Estimated by a model fitted to DFT

An O vacancy next to the N interstitial in monoclinic HfO2 [P2_1/c] was studied in surrogate hybrid DFT (HSE06), where its E_b for V_O^{2+} + N_i^{3+} ⇌ (V_O–N_i)^{5+} (positive means attraction) equals -0.52 eV.